Rough figures, taken from calculations and perturbed at random.

The predicted pair binding energy (neutral pair from neutral constituents, positive = bound) for a Si–Y defect pair (Si_La–Y_La) in hexagonal lanthana, using approximate HSE06 hybrid DFT, is 0.41 eV.
Entry for S on N's site next to Si on Al's site in wurtzite AlN (P63mc): approximate HSE06 hybrid DFT pair binding energy (neutral pair from neutral constituents, positive = bound) = about 1.4 eV.
The approximate HSE06 hybrid DFT result for the segregation energy from bulk Al0.5Ga0.5As of P incorporated on the As sublattice at the Al0.5Ga0.5As-on-GaAs(001) interface (1.56×10¹⁴ per cm²) is about 0.00 eV.
Question: For migration of the Sb interstitial in cadmium telluride (q=+1) (remark: The search reached its limit of time before it had tried every likely hop, so a lower path is likelier than usual), what is the migration barrier in all three dimensions in approximate r2SCAN meta-GGA? Answer: about 0.6 eV.
